Estimated by a model fitted to DFT

Formula & Method & Remark & Work of separation W_sep [J m⁻²] \\
\hline
orthorhombic Ag3Sn(100) on a hexagonal Ta5N6(0001) substrate & ML-predicted r2SCAN+rVV10 & - & 2.16 \\
monoclinic TaTe2(20-1) on an orthorhombic MoP2(021) substrate & ML-predicted r2SCAN+rVV10 & - & 0.81 \\
film of CoAl(110) on SnO2(110) & ML-predicted r2SCAN+rVV10 & this method failed a lab check: a work of adhesion's change between two substrates & 2.15 \\
Fm-3m HgPo(110) on P63/mmc Tl(10-11) & ML-predicted r2SCAN+rVV10 & - & 0.98 \\
Ni(111) on C-ended W2C(110) (ζ-Fe2N structure) & ML-predicted r2SCAN+rVV10 & this method has passed no lab check, and failed one on pairs that react & 3.53 \\
Fm-3m Li2O(111) on P42/mnm SnO2(100) & ML-predicted r2SCAN+rVV10 & - & 0.59 \\
α-V3S(110) on a cubic Ca(110) substrate & ML-predicted r2SCAN+rVV10 & - & 1.71 \\
monoclinic Co2Al9(101) on an orthorhombic Na2PtO2(011) substrate & ML-predicted r2SCAN+rVV10 & this method failed a lab check: work of separation & 1.15 \\
L12 VRh3(100) on a hexagonal InN(11-20) substrate & ML-predicted r2SCAN+rVV10 & this method failed a lab check: work of separation & 3.36 \\
tetragonal Ti4O5(101) on a cubic RuAl(110) substrate & ML-predicted r2SCAN+rVV10 & - & 4.16 \\
Pnnm CuSe2(010) on C2/m NbTe2(20-1) & ML-predicted r2SCAN+rVV10 & - & 0.33 \\
rhombohedral SrSn2As2(0001) on a cubic Mo3Ga(111) substrate & ML-predicted r2SCAN+rVV10 & - & 2.13 \\
Pnma SrSnO3(010) on I4/mmm Sr3Ti2O7(001) & ML-predicted r2SCAN+rVV10 & - & 2.76 \\
A15 W(100) on a hexagonal LaCu2(0001) substrate & ML-predicted r2SCAN+rVV10 & - & 4.03 \\
hexagonal Ru2B3(10-12) on an orthorhombic WP2(010) substrate & ML-predicted r2SCAN+rVV10 & - & 2.59 \\
tetragonal InGaAs2(100) [zincblende (110)] on an orthorhombic ScAlO3(100) substrate & ML-predicted r2SCAN+rVV10 & - & 0.57 \\
I4/mmm In(001) on R-3 ScCl3(0001) & ML-predicted r2SCAN+rVV10 & this method failed a lab check: work of separation & 0.22 \\
tetragonal Zr2Ni(101) on a cubic YIr2(110) substrate & ML-predicted r2SCAN+rVV10 & - & 4.8 \\
cubic Co2MnSi(111) on a tetragonal CuAu(110) substrate & ML-predicted r2SCAN+rVV10 & - & 3.21 \\
hexagonal Zr3Al3C5(0001) on a cubic LaH2(111) substrate & ML-predicted r2SCAN+rVV10 & - & 2.12 \\
hexagonal Mg(10-10) on a tetragonal Ni3P(110) substrate & ML-predicted r2SCAN+rVV10 & - & 2.28 \\
cubic LaTe(100) on a cubic LaMg2(110) substrate & ML-predicted r2SCAN+rVV10 & - & 1.05 \\
β-Co(100) on a skutterudite CoSb3(110) substrate & ML-predicted r2SCAN+rVV10 & this method failed a lab check: work of separation & 2.89 \\
tetragonal TiH2(112) on a half-Heusler TmNiSb(110) substrate & ML-predicted r2SCAN+rVV10 & this method failed a lab check: work of separation & 2.23 \\
C2/m Nb2Se(100) on Cmmm Nb5B6(010) & ML-predicted r2SCAN+rVV10 & - & 3.37 \\
cubic Laves phase NdMg2(110) on a rhombohedral B(11-20) substrate & ML-predicted r2SCAN+rVV10 & this method failed a lab check: work of separation & 3.31 \\
film of Ga(010) on CaMoO4(112) & ML-predicted r2SCAN+rVV10 & this method failed a lab check: a work of adhesion's change between two substrates & 0.62 \\
P-6m2 WC(10-10) on I-42m Cu2CdSnTe4(103) & ML-predicted r2SCAN+rVV10 & this method failed a lab check: work of separation & 1.23 \\
orthorhombic BaAg2(011) on a B2 NdZn(110) substrate & ML-predicted r2SCAN+rVV10 & - & 1.36 \\
cubic Mo3Ga(111) on a cubic ThN(111) substrate & ML-predicted r2SCAN+rVV10 & - & 3.81 \\
α-Co2Si(001) on a tetragonal SnO2(101) substrate & ML-predicted r2SCAN+rVV10 & this method failed a lab check: work of separation & 2.29 \\
Fd-3m ZrMo2(111) on Pm-3m YAg(111) & ML-predicted r2SCAN+rVV10 & - & 3.9 \\